Learned estimates of DFT results for possibly hypothetical materials:

## GdCaSbO (P4/nmm)
ML-DFT (r2SCAN) results
ε_inf: 9.7

## monoclinic Sc3MnPd12 (P2/c)
ML-DFT (r2SCAN) results
compression modulus: 157 GPa